Estimated by a model fitted to DFT

We ran ML-estimated r2SCAN on Lu_Al with a neighbouring V_Al with charge -3 in Al2O3 (corundum) and found that its migration barrier is 2.61 eV.

When substitutional O on the Si sublattice diffusing with a Si vacancy [+2] in SiC (F-43m) (3C) is calculated with ML-predicted r2SCAN, the migration barrier is 7.34 eV.